Estimates for ideal, clean interfaces

P4/mmm TiAlN2(110) [rock salt (100)] on P63/mmc YCuO2(11-20)
functional: ML-r2SCAN+rVV10
remark: this method failed a lab check: work of separation
work of separation: 1.67 J/m²

tetragonal WSi2(110)/tetragonal In(001) interface
functional: ML-r2SCAN+rVV10
work of separation: 1.84 J/m²

cubic ZrMo2(110)/cubic K2O(110) interface
functional: ML-r2SCAN+rVV10
remark: this method failed a lab check: work of separation
work of separation: 2.17 J/m²

TaN(11-20) [P-62m]/cubic Ge(100) interface
functional: ML-r2SCAN+rVV10
remark: this method failed a lab check: work of separation
work of separation: 1.36 J/m²